| Compound | Symmetry | Functional | Remark | Result |
|---|---|---|---|---|
| film of crystalline Pb3HfC4 on HfO2 | - | ML-r2SCAN | a learned potential made the glass; this method failed a lab check | effective metal work function 4.17 eV |
| trigonal Pr2O2Se (01-11) on a triclinic Mg2V2O7 (001) substrate | - | ML-r²SCAN+rVV10 with HSE06 band edges | 4f levels left out | Ev(Pr2O2Se) - Ev(Mg2V2O7) 2.80 eV |
| Sr2PdAgSb2 | P-6m2 | ML-r²SCAN+rVV10 | - | formation enthalpy -0.91 eV/atom |
| ZrTi4Sn3O16 | C2 | ML-r2SCAN | - | ion-clamped dielectric constant (r²SCAN) 5.25 |